AlInMg₂O₅ (R3m) by ML-r2SCAN -> electronic dielectric constant 3.28
K2Cu2ZrTe4 (C222) by ML-r2SCAN -> electronic contribution to the dielectric constant from r2SCAN 6.51
CrP₂O₆ (C2/c) by ML-r²SCAN+U and HSE06 -> electronic dielectric constant 2.65
Li4Y3BiS8 (R-3m) by ML-r2SCAN -> electronic dielectric constant 6.01
Mn₅ZrSb₂O₁₃ (Cmcm) by ML-HSE06 -> electronic dielectric constant 4.40
Mg₇Ge₈O₂₄ (C2/m) by ML-r2SCAN -> electronic dielectric constant 3.25
PrKF₄ (Pnma) by ML-r²SCAN0 -> electronic dielectric constant 2.18
BiLi₆RbO₆ (R-3m) by ML-r2SCAN -> electronic contribution to the dielectric constant from r2SCAN 3.42
NbCaO₂N (P2₁/c) by ML-r2SCAN -> electronic contribution to the dielectric constant from r2SCAN 7.37
RbSO₂F (P2₁/m) by ML-r2SCAN -> electronic dielectric constant 2.24
SnMgAg₂Te₄ (I-4) by ML-HSE06 -> electronic dielectric constant 8.2
HoPO₄ (I4₁/amd) by ML-HSE06 -> electronic dielectric constant 3.01
HfSn3O8 (P2/m) by ML-r2SCAN -> electronic contribution to the dielectric constant from r2SCAN 4.18
Ag8Al7BO16 (C2/m) by ML-r2SCAN -> electronic contribution to the dielectric constant from r2SCAN 5.21
Al6Ga6Te5P6S6 (Pmm2) by ML-r2SCAN -> electronic dielectric constant 7.41
CaSr₃S₄ (P2₁/c) by ML-r2SCAN -> electronic contribution to the dielectric constant from r2SCAN 4.36
Sr6YMn(InO3)6 (P-1) by ML-r²SCAN+U and HSE06 -> electronic dielectric constant 3.89
Y2Hf2ZnSe8 (Cm) by ML-r²SCAN and r²SCAN+rVV10 -> electronic dielectric constant 7.55
ScCl₃·6H₂O (P2₁/c) by ML-r2SCAN -> electronic dielectric constant 2.48
V₄Nb₃Sr₄SbO₂₄ (P2₁/c) by ML-r2SCAN -> electronic contribution to the dielectric constant from r2SCAN 4.06
MoOS (P-6m2) by ML-r²SCAN and r²SCAN+rVV10 -> electronic dielectric constant 10.4
YAcSe₃ (Pnma) by ML-HSE06 -> electronic dielectric constant 6.96
WO₉Se₂ (P2₁/c) by ML-r²SCAN and r²SCAN+rVV10 -> electronic dielectric constant 3.32
monoclinic W₂LuKO₈ by ML-HSE06 -> electronic dielectric constant 3.88